Machine-learning estimates, not calculations

Pt₂Te₃(0001) (R3̄m) with a Ru(0001) (P6₃/mmc) overlayer by ML-r2SCAN+rVV10 => work of separation 1.97 J/m²